Surrogate-model predictions

According to estimated HSE06, Ca on Si's site next to Si on N's site in β-Si3N4 (remark: shallow levels aren't counted) has a 0/-1 level, VBM-referenced of 2.97 eV.

According to surrogate HSE06, Ag on the Ca site next to a Be interstitial in fluorite CaF2 (remark: shallow levels aren't counted) has a CBM-referenced depth of ε(-1/-2) of 0.14 eV.

At the ML-estimated HSE06 level, yttrium at a gallium site beside niobium replacing a gallium atom in monoclinic Ga2O3 shows a fixed-charge binding energy for Nb_Ga(+1) + Y_Ga(0) → Nb_Ga–Y_Ga(+1) of 0.1 eV.

According to estimated HSE06, the nearest-neighbour configuration of one Ti atom in place of a host W atom and Al on the W sublattice in bulk 2H-WS2 (remark: shallow levels aren't counted) has a transition level for -2/-3 relative to the VBM of 0.89 eV.

At the estimated HSE06 level, a complex of silicon replacing a carbon atom and a cobalt atom at an interstitial site in diamond shows a binding energy (positive if they attract) (between neutral defects) of 0.13 eV.

At the surrogate HSE06 level, N on C's site next to Sb on C's site in 4H-SiC shows a neutral-state association energy of 0.56 eV.

At the ML-r2SCAN level, C_int^-2 in InP (zinc-blende) shows a migration barrier of 1.25 eV.

According to ML-predicted HSE06, interstitial Na beside As substituting for Si in α-quartz SiO2 (P3221) has a binding energy evaluated at the valence band's top of -1.27 eV.

At the ML-HSE06 level, a nearest-neighbor pair of a carbon interstitial and iodine on the nitrogen site in Si2N2O (Cmc21) (remark: shallow levels aren't counted) shows a position of the 0/-1 level above the VBM of 5.03 eV.

At the ML-HSE06 level, the Nb_Sr-Cr_i pair in tetragonal SrTiO3 (remark: shallow levels aren't counted) shows a position of the +2/+1 level above the VBM of 3.04 eV.

According to ML-predicted HSE06, a complex of a Co atom at an interstitial site and an extra, interstitial N atom in diamond cubic Si (Fd-3m) (remark: shallow levels aren't counted) has a transition level above valence band (+1/0) of 0.19 eV.

According to ML-predicted HSE06, a nearest-neighbor pair of a Br atom occupying a Te site and a Be_Cd substitution in sphalerite-type CdTe has a binding energy (positive if they attract) (Fermi level at the valence band's top) of 0.01 eV.

At the surrogate HSE06 level, W in place of one Ga atom paired with a H atom at an interstitial site in ZB GaAs shows a complex binding energy, W_Ga(0) + H_i(+1) → W_Ga–H_i(+1) of 1.11 eV.

At the ML-HSE06 level, a nearest-neighbor pair of a Mn atom at an interstitial site and a Fe_i interstitial in θ-Al2O3 (C2/m) shows a binding energy with pair and constituents neutral of 0.55 eV.

At the estimated r2SCAN level, Al substituting Si and migrating via a Si vacancy in NiSi (Pnma) (orthorhombic) shows a migration barrier of 1.67 eV.

According to ML-estimated HSE06, the nearest-neighbour configuration of Mn at an interstitial site and the V_N defect in alpha-GaN has a neutral-state association energy of 2.13 eV.